Estimated by a model fitted to DFT

## Pnma beryllium aluminate (101)/I4_1/amd lutetium phosphate (110)
ML-estimated r2SCAN+rVV10 results
W_sep: 1.52 J m⁻²

## P6_3/mmc gallium selenide (0001)/Cc Cu2SiSe3(010)
ML-estimated r2SCAN+rVV10 results
W_sep: 0.21 J m⁻²

## Pnma dicobalt silicide (100)/P6_3/mmc AuSn(10-11)
ML-estimated r2SCAN+rVV10 results
W_sep: 2.96 J m⁻²

## P6_422 tantalum disilicide (10-10)/P6_3/mmc copper(II) sulfide (0001)
ML-estimated r2SCAN+rVV10 results
W_sep: 2.51 J m⁻²

## Pm-3m TaIr3(111)/I4_1/amd SrCu2O2(100)
ML-estimated r2SCAN+rVV10 results
remark: this method failed a lab check: work of separation
W_sep: 2.23 J m⁻²

## Fm-3m palladium(100)/P4_2/mnm iridium oxide (101)
ML-estimated r2SCAN+rVV10 results
W_sep: 2.56 J m⁻²

## lithium(110)–orthorhombic perovskite-structured sodium tantalate (010) interface
ML-estimated r2SCAN+rVV10 results
remark: this method failed a lab check: a work of adhesion's change between two substrates
W_sep: 1 J m⁻²

## Fm-3m Ir(100) on P-6m2 TaN(10-10)
ML-estimated r2SCAN+rVV10 results
W_sep: 3.34 J m⁻²

## I4/mmm titanium trialuminide (001)/P6_3/mmc nickel antimonide (10-11)
ML-estimated r2SCAN+rVV10 results
W_sep: 3.12 J m⁻²

## Pm-3n tungsten(100)/Fd-3m TiW(100) [bcc (100)]
ML-estimated r2SCAN+rVV10 results
W_sep: 5.2 J m⁻²

## Pm-3m Ti3AlN(100) on P4/mmm NbIr(101)
ML-estimated r2SCAN+rVV10 results
W_sep: 3.84 J m⁻²

## Fd-3m MgCu2(100)/P4/nmm indium bismuthide (001)
ML-estimated r2SCAN+rVV10 results
W_sep: 1.69 J m⁻²

## Pnma Pt2Ge3(100)/Fm-3m potassium hexachloroplatinate (111)
ML-estimated r2SCAN+rVV10 results
remark: this method failed a lab check: work of separation
W_sep: 0.84 J m⁻²

## Pnma dicobalt silicide (101)/P6/mmm LaGa2(0001)
ML-estimated r2SCAN+rVV10 results
W_sep: 3.22 J m⁻²

## P6_3/mmc titanium(10-10)/P-3m1 praseodymium(III) oxide (0001)
ML-estimated r2SCAN+rVV10 results
remark: this method failed a lab check: work of separation
W_sep: 2.17 J m⁻²

## Cmcm BaPdS2(010)/P2_12_12_1 barium germanate (001)
ML-estimated r2SCAN+rVV10 results
W_sep: 0.79 J m⁻²

## I-42d magnesium germanium phosphide (001)/Pnma magnesium tetraboride (101)
ML-estimated r2SCAN+rVV10 results
W_sep: 2.11 J m⁻²

## Cmcm hafnium disilicide (010)/Cmcm calcium sulfate (010)
ML-estimated r2SCAN+rVV10 results
remark: this method failed a lab check: work of separation
W_sep: 0.62 J m⁻²

## Fd-3m TiW(100) [bcc (100)]/P-3m1 CaCd2P2(0001)
ML-estimated r2SCAN+rVV10 results
remark: this method failed a lab check: work of separation
W_sep: 2.15 J m⁻²

## P-1 Te3SeO8(001)/P2_13 ruthenium monosilicide (110)
ML-estimated r2SCAN+rVV10 results
W_sep: 2.13 J m⁻²

## P6_3/mmc dihafnium sulfide (0001)/P-3m1 titanium diselenide (0001)
ML-estimated r2SCAN+rVV10 results
W_sep: 2.59 J m⁻²

## Im-3m tungsten(100)/R-3m barium hexafluoronickelate(IV) (11-20)
ML-estimated r2SCAN+rVV10 results
remark: this method failed a lab check: work of separation
W_sep: 4.01 J m⁻²

## P6_3/mmc Ta4AlC3(0001)/Cmcm YGe3(010)
ML-estimated r2SCAN+rVV10 results
W_sep: 4.4 J m⁻²

## Fm-3m CoSi2(110) on P21 Te2O5(001)
ML-estimated r2SCAN+rVV10 results
remark: this method failed a lab check: work of separation
W_sep: 1.58 J m⁻²

## P6_3/mmc titanium aluminum carbide 312 (0001)/Ibam Ti6Ge5(110)
ML-estimated r2SCAN+rVV10 results
W_sep: 4.02 J m⁻²

## Pm-3m scandium trialuminide (100)/P6/mmm NdGa2(10-12)
ML-estimated r2SCAN+rVV10 results
W_sep: 2.35 J m⁻²

## Fm-3m lanthanum antimonide (100)/Fm-3m cesium zirconium chloride (100)
ML-estimated r2SCAN+rVV10 results
remark: this method failed a lab check: work of separation
W_sep: 0.15 J m⁻²

## P-3m1 Ho2O2Se(0001) on I4/mmm BaO2(001)
ML-estimated r2SCAN+rVV10 results
W_sep: 0.57 J m⁻²

## Fd-3m PrPt2(100)/Fm-3m lead(100)
ML-estimated r2SCAN+rVV10 results
W_sep: 1.93 J m⁻²

## Fm-3m Co2FeAl(110) on Pm-3m NiAl(110)
ML-estimated r2SCAN+rVV10 results
W_sep: 4.64 J m⁻²

## Pm-3m strontium titanate (100)/I4_1/a barium molybdate (112)
ML-estimated r2SCAN+rVV10 results
W_sep: 0.83 J m⁻²

## P-3m1 MgO2H2(0001)/P6_3mc cadmium bromide (0001) [4H polytype]
ML-estimated r2SCAN+rVV10 results
W_sep: 0.21 J m⁻²